Neural-network predictions for real and hypothetical materials (not calculations)

Formula  Space group  Case  Theory  Ionization potential [eV]
AgCaS₄Ta  P3  (101̄1) slab  ML-r²SCAN+rVV10  5.9
Ba₂HfO₅Pd  Cm  (100) slab  ML-r²SCAN+rVV10  3.5
As₄SbSiTe₃  P1  (011) slab  ML-r²SCAN  5.1
O₆PtSr₂Ti  I4/m  (110) slab  ML-r²SCAN+U  4.5